Be5PdSe6 in C2/m, No. 12, temperature: 300 by ML-r²SCAN -> isotopically pure average lattice thermal conductivity at room temperature (r2SCAN, BTE) 22 W m⁻¹ K⁻¹